Within ML-PBEsol, ZnIr3Pt8 (I41/amd) is found to have a resistivity at 300 K of 28.6 μΩ cm.
Fe8NiRh3 intermetallic (P4/mmm) was studied in ML-r²SCAN, where its resistivity at 300 K equals 6.7 μΩ cm.
Within ML-PBEsol+SOC, Hf5Ge3C (P6_3/mcm) is found to have a resistivity at 300 K of 76 μΩ cm.
Within ML-r²SCAN, Y2Sr3Ga5 (Ibam) is found to have a resistivity at 300 K of 124 μΩ cm.
Within ML-r²SCAN, V3CP (Cmcm) is found to have a resistivity at 300 K of 54 μΩ cm.
LiCa4Ga intermetallic (F-43m) was studied in ML-r²SCAN, where its resistivity at 300 K equals 57 μΩ cm.
Mo2NiPt3 intermetallic (Pmmn) was studied in ML-r²SCAN, where its resistivity at 300 K equals 24.2 μΩ cm.
Within ML-r²SCAN, ordered Ga0.75Al0.25 (R3) is found to have a resistivity at 300 K of 18.1 μΩ cm.
CaAl3 (P63/mmc) was studied in ML-r²SCAN, where its resistivity at 300 K equals 16.6 μΩ cm.
ScPd intermetallic (P6_3/mmc) was studied in ML-PBEsol, where its resistivity at 300 K equals 18.0 μΩ cm.
Within ML-PBEsol, Mg3Ru2 intermetallic (P4/mbm) is found to have a resistivity at 300 K of 34.6 μΩ cm.
ZnSb2 (zinc antimonide) (Pa-3) was studied in ML-PBEsol+SOC, where its resistivity at 300 K equals 48 μΩ cm.
Within ML-r²SCAN, Ni2CrBi intermetallic (P4/mmm) is found to have a resistivity at 300 K of 39.8 μΩ cm.
Zr5ZnSn3 intermetallic (P6_3/mcm) was studied in ML-r²SCAN, where its resistivity at 300 K equals 64 μΩ cm.
Within ML-PBEsol, Rh3Sn5Ni2Cu3Sr3 (C2) is found to have a resistivity at 300 K of 38.1 μΩ cm.
Pb6Cr2AlBa12Se6 (I4mm) was studied in ML-r²SCAN, where its resistivity at 300 K equals 124 μΩ cm.
K2Na2Ir3WO12 (R3m) was studied in ML-r²SCAN, where its resistivity at 300 K equals 60 μΩ cm.
Within ML-r²SCAN, U10Mn2Al3Ir15 intermetallic (I4mm) is found to have a resistivity at 300 K of 106 μΩ cm.
Ce6Si5Ni3P4 (P2/m) was studied in ML-r²SCAN, where its resistivity at 300 K equals 84 μΩ cm.
Sc9Ti3Si4C4 (Imma) was studied in ML-PBEsol, where its resistivity at 300 K equals 102 μΩ cm.
Within ML-PBEsol, Ti4AlN3 MAX phase is found to have a resistivity at 300 K of 43.6 μΩ cm.
Zr3TaN (Cmcm) was studied in ML-r²SCAN, where its resistivity at 300 K equals 58 μΩ cm.
Within ML-r²SCAN, Zr6CoPd (I4/mmm) is found to have a resistivity at 300 K of 46.2 μΩ cm.
ErMg3In2Au intermetallic (P4/mmm) was studied in ML-r²SCAN, where its resistivity at 300 K equals 16.0 μΩ cm.